Machine-learning estimates for possibly hypothetical materials (not calculations):

compound & space group & method & B [GPa] \\
\hline
Rh₅Ti₃ & P4/mmm, #123 & ML-r²SCAN & 228 \\